Approximate values: calculated results with some random noise added.

With exchange and correlation described by approximate HSE06, the binding energy (positive if they attract) (Fermi level at the host's own trapped hole's level) for the Zr–Li complex (Zr_Hf–Li_i) in monoclinic HfO2 is 0.33 eV.
For the Ca–Cl complex (CaZr–ClO) in monoclinic ZrO2 (remark: the host may rearrange around Ca_Zr–Cl_O(+1); the host may rearrange around Ca_Zr(0)), approximate HSE06 gives the binding energy (positive if they attract) (Ca_Zr(0) + Cl_O(+1) → Ca_Zr–Cl_O(+1)) as about 1.07 eV.
Result for the Zr–N complex (Zr_Al–N_i) in w-AlN, approximate HSE06 level, binding energy (positive if they attract) (Fermi level at the conduction band's bottom): 1.9 eV.
This section concerns the C–vacancy complex (CO–VO) in baddeleyite-type HfO2 (remark: C_O–v_O(+8) may not be converged; the host may rearrange around C_O(+6); C_O(+6) may not be converged), whose binding energy (positive if they attract) (C_O(+6) + v_O(+2) → C_O–v_O(+8)) in approximate r2SCAN is -2.5 eV.
Approximate HSE06 predicts the binding energy (positive if they attract) (Fermi level at mid-gap) for Al on Hf's site next to Mg on Hf's site in monoclinic HfO2 (P21/c) to be 0.0 eV.
For Nb on Hf's site next to Sn on Hf's site in monoclinic HfO2 (P21/c), the binding energy (positive if they attract) (Nb_Hf(0) + Sn_Hf(-2) → Nb_Hf–Sn_Hf(-2)) at the approximate r2SCAN level of theory is about -0.1 eV.
Within the approximate r2SCAN approximation, the binding energy (positive if they attract) (v_B(-1) + H_i(0) → v_B–H_i(-1)) for the vacancy–H complex (V_B–H_i) in c-BAs takes the value about 2.6 eV.
The predicted binding energy (positive if they attract) (N_O(-1) + Ti_Zr(-1) → N_O–Ti_Zr(-2)) for the N–Ti complex (NO–TiZr) in monoclinic ZrO2 (No. 14), using approximate PBE0, is about -0.4 eV.
Within the approximate PBE0 approximation, the binding energy (positive if they attract) (C_Al(+1) + C_O(+3) → C_Al–C_O(+4)) for the C–C complex (CAl–CO) in sapphire (Al2O3) (remark: the host may rearrange around C_Al–C_O(+4); a level of C_Al–C_O may be missing) takes the value 2.87 eV.
Our approximate HSE06 estimate of the binding energy (positive if they attract) (Fermi level at the conduction band's bottom) for Al on Si's site next to interstitial H in beta-Si3N4 (P63/m) is about -0.60 eV.
The approximate HSE06 prediction for the binding energy (positive if they attract) (Zr_Ga(+1) + v_O(0) + e⁻ → Zr_Ga–v_O(0)) of the Zr–vacancy complex (ZrGa–VO) in beta-Ga2O3 (No. 12) is about -0.32 eV.
Note that the approximate PBE0 binding energy (positive if they attract) (S_N(+1) + v_B(-3) → S_N–v_B(-2)) for S on N's site next to a vacancy of B in BN (F-43m) (remark: v_B(-3) may not be converged) is about 4.1 eV.
Density functional theory with approximate HSE06 puts the binding energy (positive if they attract) (Fermi level at mid-gap) for a boron–nitrogen divacancy (VB–VN) in zinc-blende BN (remark: v_N can rearrange into a lower defect) at about 3.81 eV.
